nickel fluoride (110) (P4_2/mnm)/cesium azide (110) (I4/mcm) / ML-r2SCAN+rVV10 (remark: this method failed a lab check) / work of separation W_sep: 0.30 J/m2
C12H8N4O14Mg2 in C2/c / ML-r2SCAN+rVV10 / mh*: 8.0 m₀
Al4Au4Sr in I4/m / ML-r2SCAN / room-temperature resistivity: 27.4 μΩ·cm
amorphous Fe77Zr14Al9 oxide / ML-r2SCAN+rVV10 (remark: a learned potential made the glass) / volumetric mass density: 5.09 g/cm3
tantalum diboride on top of 4H-SiC(000-1) / ML-r2SCAN / specific interface energy γi: 1.29 J/m2
a-Si0.68Al0.28Mg0.04Ox / ML-r2SCAN (remark: a learned potential made the glass) / form. energy: -2.95 eV atom⁻¹
Pb6TiO8 in P63mc, (10-10) surface / ML-r2SCAN / ionization potential: 5.26 eV
scandium sesquioxide(112) slab in I4_1/a / ML-r2SCAN / surface energy: 1.23 J/m2
amorphous Si76Ge24 oxide / ML-r2SCAN (remark: a learned potential made the glass) / low-frequency dielectric constant: 4.17
R-3c GaF3(01-12) on Pnma MoO3(100) / ML-r2SCAN+rVV10 with HSE06 band edges / barrier height for holes going from the film to the substrate: -2.87 eV
SSe16Zr7 in P1, Sn-for-Zr substitution / ML-r2SCAN+rVV10 with HSE06 band edges (remark: further charges may be stable) / transition level ε(−/0) measured from the VBM: 0.88 eV
a-Y0.9Mg0.1O1.45 deposited on silicon / ML-r2SCAN with hybrid band edges (remark: a learned potential made the glass; this method failed a lab check) / ΔEc (insulator minus the semiconductor): 1.65 eV
a-Si0.6Al0.29La0.11Ox / ML-HSE06 (remark: a learned potential made the glass) / predicted E_gap (incl. tail states): 5.67 eV
As6CoIr in C2/m / ML-r2SCAN / incompressibility: 131 GPa
RbP3I6 in C2 / ML-r2SCAN and r2SCAN+rVV10 / electronic contribution to the dielectric constant: 5.37
MgSe0.375Te0.625/Hg0.625Cd0.375Se on In0.125Al0.875As(001) / ML-HSE06+SOC (remark: this method failed a lab check) / barrier height for holes going from the first layer to the second layer: -0.21 eV